Machine-learning estimates, not calculations

the TmIn₃(111)/hexagonal ZnS(10-10) interface was studied in ML-predicted r2SCAN+rVV10 (remark: this method failed a lab check: work of separation), where its ideal work of separation equals 0.96 J/m2.
the MnIr(110)/V₂O₅(001) interface was studied in ML-predicted r2SCAN+rVV10 (remark: this method failed a lab check: work of separation), where its ideal work of separation equals 2.16 J/m2.
the HfC(100)/NbSi₂(10-10) interface was studied in ML-predicted r2SCAN+rVV10, where its ideal work of separation equals 2.63 J/m2.
the bcc W(110)/NbAu₂(10-11) interface was studied in ML-predicted r2SCAN+rVV10, where its ideal work of separation equals 4.9 J/m2.
a film of Sr(111) on B-terminated aluminium diboride-type YB₂(0001) was studied in ML-predicted r2SCAN+rVV10 (remark: this method has passed no lab check, and failed one on pairs that react), where its ideal work of separation equals 3.23 J/m2.
Within ML-predicted r2SCAN+rVV10, the TiSe₂(0001)/Ba₂NF(0001) interface (remark: this method failed a lab check: work of separation) is found to have an ideal work of separation of 0.55 J/m2.
Within ML-predicted r2SCAN+rVV10, the Ti₂C(100)/ErSb(100) interface is found to have an ideal work of separation of 2.28 J/m2.
the Ta₂Si(211)/SmRh(110) interface was studied in ML-predicted r2SCAN+rVV10, where its ideal work of separation equals 3.23 J/m2.
a film of Y(0001) on C(001) (diamond type) was studied in ML-predicted r2SCAN+rVV10 (remark: this method failed its lab check), where its ideal work of separation equals 4.32 J/m2.
the hexagonal Co(10-10)/SrF₂(111) interface was studied in ML-predicted r2SCAN+rVV10 (remark: this method failed a lab check: work of separation), where its ideal work of separation equals 0.54 J/m2.
Within ML-predicted r2SCAN+rVV10, the Mo(100)/Cd(0001) interface is found to have an ideal work of separation of 2.51 J/m2.
Cmcm ZrSi2(021) on Fm-3m LaMg3(110) was studied in ML-predicted r2SCAN+rVV10, where its ideal work of separation equals 2.51 J/m2.
P21/c MoO2(10-1) on P-3m1 PtSe2(0001) was studied in ML-predicted r2SCAN+rVV10, where its ideal work of separation equals 0.27 J/m2.
Within ML-predicted r2SCAN+rVV10, P-3m1 NiTe2(0001) on P-3m1 Pd3P2S8(0001) (remark: this method failed a lab check: work of separation) is found to have an ideal work of separation of 0.17 J/m2.
Within ML-predicted r2SCAN+rVV10, the LaSe(100)/Cr₃C₂(001) interface is found to have an ideal work of separation of 2.06 J/m2.
Within ML-predicted r2SCAN+rVV10, P63/mmc Ti2AlC(0001) on R-3m PdCoO2(0001) is found to have an ideal work of separation of 6.49 J/m2.
Im-3m Ta(110) on Pnma Ni3B(010) was studied in ML-predicted r2SCAN+rVV10, where its ideal work of separation equals 5.43 J/m2.
Within ML-predicted r2SCAN+rVV10, the TaSb₂(001)/cubic CdSe(110) interface (remark: this method failed a lab check: work of separation) is found to have an ideal work of separation of 1.41 J/m2.
the δ-NbN(100)/TbNiSb(100) interface was studied in ML-predicted r2SCAN+rVV10 (remark: this method failed a lab check: work of separation), where its ideal work of separation equals 1.87 J/m2.
the Al(110)/Fe₃Si(100) interface was studied in ML-predicted r2SCAN+rVV10, where its ideal work of separation equals 3.67 J/m2.
the PrMg₂(100)/WP₂(010) interface was studied in ML-predicted r2SCAN+rVV10, where its ideal work of separation equals 2.71 J/m2.
the LaSb(100)/MoC(10-10) interface was studied in ML-predicted r2SCAN+rVV10, where its ideal work of separation equals 1.81 J/m2.
Within ML-predicted r2SCAN+rVV10, the CaCd₂As₂(10-11)/CaMg₂As₂(10-11) interface is found to have an ideal work of separation of 1.31 J/m2.
the Th(111)/MgO₂H₂(0001) interface was studied in ML-predicted r2SCAN+rVV10 (remark: this method failed a lab check: work of separation), where its ideal work of separation equals 0.53 J/m2.